Estimated by a model fitted to DFT

[ML-HSE06] diamond-cubic Ge [Fd-3m], C on Ge's site next to interstitial Cu: fixed-charge binding energy (q = +1) = 0.03 eV
[surrogate HSE06] h-BN [P63/mmc], Co interstitial and Li at a site normally held by B on neighbouring sites: binding energy in the neutral charge state = 6.14 eV
[ML-estimated HSE06] corundum (Al2O3), In_Al-Te_O complex: pair binding energy for a Fermi level at the valence band's top = 0.47 eV
[surrogate HSE06] bixbyite In2O3 [Ia-3], K interstitial adjacent to one Ti atom in place of a host In atom: binding energy at E_F = the conduction band's bottom = -0.19 eV
[surrogate HSE06] zinc-blende InP, nearest-neighbour pair of the Cl-on-P substitution and an empty P lattice site: binding energy of the 0 complex = 0.77 eV
[ML-estimated HSE06] 4H-SiC, complex of beryllium substituting for silicon and substitutional nickel on the silicon sublattice: stabilization energy of the pair in Be_Si(-1) + Ni_Si(0) → Be_Si–Ni_Si(-1) = 0.45 eV
[ML-estimated HSE06] wurtzite AlN, P_N substitution beside iron replacing an aluminum atom: binding energy for Fe_Al(+1) + P_N(+3) → Fe_Al–P_N(+4) = 0.95 eV
[estimated HSE06] polar orthorhombic HfO2, substitutional lithium on the hafnium sublattice paired with an extra, interstitial sodium atom: binding energy with the Fermi level at the conduction band's bottom = 0.81 eV
[ML-predicted HSE06] β-Si3N4 [P63/m], Ca on Si's site next to interstitial O: equilibrium binding energy at the valence band's top = 1.67 eV
[estimated HSE06] zinc-blende AlAs [F-43m], Sc_Al substitutional defect immediately neighbouring the Be interstitial: binding energy with pair and constituents neutral = 0.3 eV
[ML-estimated HSE06] GaAs, Ga-site Sn paired with vanadium in an interstitial position: E_bind ((Sn_Ga–vanadium_i)^0 from Sn_Ga^+1 + vanadium_i^0 + e⁻, energy released on pairing) = 0.23 eV
[ML-predicted HSE06] hexagonal La2O3, Al_La-Cu_i complex: charge-conserving binding energy for Al_La(0) + Cu_i(+2) → Al_La–Cu_i(+2) = 0.81 eV
[ML-predicted HSE06] wurtzite ZnO, Al substituting for Zn next to S at a site normally held by O: complex binding energy for total charge +1 = -0.33 eV
[ML-HSE06] tetragonal SrTiO3 [I4/mcm], As_O-Y_Ti complex: binding energy (positive if they attract) (Fermi level at the host's own trapped hole's level) = 0.49 eV
[surrogate HSE06] monoclinic ZrO2, Hf_Zr substitutional defect with a single K interstitial as its nearest neighbour: equilibrium binding energy at mid-gap = 0.05 eV
[ML-HSE06] β-Ga2O3 [C2/m], Y on the Ga site paired with a Ga atom at an interstitial site: binding energy of the +1 complex = 0.23 eV